Estimated by a model fitted to DFT

Crystal  Space group  Case  Theory  Remark  Result
wurtzite gallium(III) nitride  P6₃mc, no. 186  C replacing N next to Te replacing N (C_N–Te_N)  surrogate HSE06  shallow levels aren't counted  (+/0) thermodynamic transition level above the valence band edge 0.97 eV
ceria (cerium(IV) oxide)  -  La replacing Ce next to Te replacing O (La_Ce–Te_O)  ML-predicted HSE06  shallow levels aren't counted  (+/−) thermodynamic transition level above the valence band edge 1.68 eV
c-boron nitride  -  Mo replacing B next to a C interstitial (Mo_B–Cᵢ)  surrogate HSE06  shallow levels aren't counted  (2+/+) thermodynamic transition level above the valence band edge 1.14 eV
monoclinic zirconium oxide  -  C replacing Zr next to Ca replacing Zr (C_Zr–Ca_Zr)  estimated HSE06  shallow levels aren't counted  (0/2−) thermodynamic transition level above the valence band edge 1.62 eV
rhombohedral perovskite lanthanum aluminum oxide  -  Re replacing La next to a La-site vacancy (Re_La–V_La)  ML-estimated HSE06  shallow levels aren't counted  (−/2−) thermodynamic transition level above the valence band edge 2.95 eV
diamond (carbon)  -  substitutional Sn impurity next to a Co interstitial (Sn_C–Coᵢ)  ML-estimated HSE06  shallow levels aren't counted  (0/−) thermodynamic transition level above the valence band edge 4.11 eV
monoclinic hafnium dioxide  P2₁/c, no. 14  Ba replacing Hf next to a Be interstitial (Ba_Hf–Beᵢ)  ML-estimated HSE06  shallow levels aren't counted  (2+/0) thermodynamic transition level above the valence band edge 1.07 eV
ZB gallium(III) arsenide  -  Ti replacing Ga next to a Li interstitial (Ti_Ga–Liᵢ)  ML-predicted HSE06  shallow levels aren't counted  (2+/+) thermodynamic transition level above the valence band edge 0.34 eV
low quartz (silicon dioxide)  -  B replacing Si next to a Fe interstitial (B_Si–Feᵢ)  ML-estimated HSE06  shallow levels aren't counted  (+/0) thermodynamic transition level above the valence band edge 3.14 eV
indium gallium zinc oxide  P2/m, no. 10  Cd replacing Ga next to F replacing O (Cd_Ga–F_O), an ordered alloy  surrogate HSE06  shallow levels aren't counted  (+/0) thermodynamic transition level above the valence band edge 0.27 eV
4H-SiC  P63mc  Al on Si's site next to interstitial Co  ML-HSE06  shallow levels aren't counted  (0/−) thermodynamic transition level above the valence band edge 3.01 eV
hexagonal lanthanum(III) oxide  -  Zr replacing La next to a H interstitial (Zr_La–Hᵢ)  ML-HSE06  shallow levels aren't counted  (0/−) thermodynamic transition level above the valence band edge 4.97 eV
diamond cubic elemental silicon  -  Mn interstitial next to the Si self-interstitial (Mnᵢ–Siᵢ)  ML-estimated HSE06  shallow levels aren't counted  (0/−) thermodynamic transition level above the valence band edge 1.13 eV
zinc-blende AlAs  F-43m  Zn on Al's site next to interstitial H  ML-predicted HSE06  shallow levels aren't counted  (0/2−) thermodynamic transition level above the valence band edge 1.65 eV
alpha-aluminium oxide  -  Hf replacing Al next to a Cu interstitial (Hf_Al–Cuᵢ)  surrogate HSE06  shallow levels aren't counted  (+/0) thermodynamic transition level above the valence band edge 6.1 eV
hafnium zirconate  Pc, no. 7  P replacing O next to Ta replacing Hf (P_O–Ta_Hf), an ordered alloy  ML-HSE06  shallow levels aren't counted  (2+/0) thermodynamic transition level above the valence band edge 2.4 eV
zinc-blende indium(III) phosphide  F4̄3m, no. 216  O replacing P next to Te replacing P (O_P–Te_P)  estimated HSE06  shallow levels aren't counted  (2+/+) thermodynamic transition level above the valence band edge 0.85 eV
anatase titania  I4₁/amd, no. 141  C replacing O next to Ta replacing Ti (C_O–Ta_Ti)  estimated HSE06  shallow levels aren't counted  (7+/5+) thermodynamic transition level above the valence band edge 2.37 eV
2H-aluminium nitride  -  Li interstitial next to a vanadium interstitial  ML-estimated HSE06  shallow levels aren't counted  (2+/+) thermodynamic transition level above the valence band edge 3.56 eV
rutile germanium oxide  P4₂/mnm, no. 136  B replacing Ge next to N replacing O (B_Ge–N_O)  ML-HSE06  shallow levels aren't counted  (2+/−) thermodynamic transition level above the valence band edge 1.35 eV
β-trisilicon tetranitride  -  C replacing N next to Te replacing N (C_N–Te_N)  surrogate HSE06  shallow levels aren't counted  (2+/+) thermodynamic transition level above the valence band edge 1 eV
2H-MoS2  P63/mmc  Nb on Mo's site next to Re on Mo's site  estimated HSE06  shallow levels aren't counted  (0/−) thermodynamic transition level above the valence band edge 1.42 eV
rutile stannic oxide  -  Fe replacing Sn next to Ge replacing Sn (Fe_Sn–Ge_Sn)  ML-estimated HSE06  shallow levels aren't counted  (+/0) thermodynamic transition level above the valence band edge 1.03 eV